Values estimated by a neural network for known or invented materials (not simulated directly).

Pd (Fm-3m), dilute Ti solute / ML-r2SCAN / impurity solution energy relative to its pure element -3.23 eV
AgSn2As3O12(10-14) surface (R-3c, #167), from the bulk band edges / ML-HSE06 / ionization potential 8.28 eV